amorphous B33Ga33Al20La14 oxide | ML-r²SCAN+rVV10 (remark: a learned potential made the glass) | material density: 4.1 g/cm3
amorphous Hf₀.₄₂La₀.₃₅Sr₀.₁₅Ti₀.₀₈O₁.₆₇₅ | ML-r²SCAN+rVV10 (remark: a learned potential made the glass) | material density: 7.0 g/cm3